Estimates for ideal, clean interfaces

P4/mbm V3B2(201) on P-43m Cu3TaSe4(110) | ML-r²SCAN+rVV10 (remark: this method failed a lab check: work of separation) | work of separation 2.1 J/m2
film of P63/mmc La(0001) on Fd-3m ZrW2(111) | ML-r²SCAN+rVV10 | work of separation 3.5 J/m2
film of Fm-3m Pt(110) on P6/mmm LaGa2(10-11) | ML-r²SCAN+rVV10 | work of separation 4.3 J/m2
film of P63/m Si3N4(10-10) on Pm-3m KMgH3(110) | ML-r²SCAN+rVV10 | work of separation 1.2 J/m2
Fm-3m LaS(100) on Pm-3m Pd3Sn(111) | ML-r²SCAN+rVV10 | work of separation 2 J/m2
Fm-3m PrH2(111) on P42/nmc Nb4O5(201) | ML-r²SCAN+rVV10 | work of separation 1.9 J/m2
film of F-43m SiC(100) on Fm-3m Ar(111) | ML-r²SCAN+rVV10 | work of separation 0.1 J/m2
film of P63/mmc Hf2S(10-12) on Fm-3m Cu(100) | ML-r²SCAN+rVV10 | work of separation 3.5 J/m2
film of R-3m RbTmS2(0001) on P-3m1 MgO2H2(0001) | ML-r²SCAN+rVV10 | work of separation 0.2 J/m2
film of I4/mmm ZrH2(101) on Immm V3B4(001) | ML-r²SCAN+rVV10 | work of separation 3.7 J/m2
film of P4/mmm CoPt(100) on P-3m1 Sb2Te(0001) | ML-r²SCAN+rVV10 | work of separation 2.3 J/m2
film of F-43m CdS(110) on Pbcn CaB2O4(001) | ML-r²SCAN+rVV10 | work of separation 0.4 J/m2
film of P-62m Pt2Ge(10-10) on I4/m Ti5Se4(110) | ML-r²SCAN+rVV10 | work of separation 2 J/m2
film of Cmcm HfGe2(010) on P63/mmc Sr(10-10) | ML-r²SCAN+rVV10 | work of separation 2.2 J/m2
Pm-3m NbRh3(110) on P63/mmc Cd(10-11) | ML-r²SCAN+rVV10 | work of separation 3.3 J/m2
P-3m1 CaCd2Sb2(0001) on P-3m1 Pr2O3(0001) | ML-r²SCAN+rVV10 | work of separation 0.9 J/m2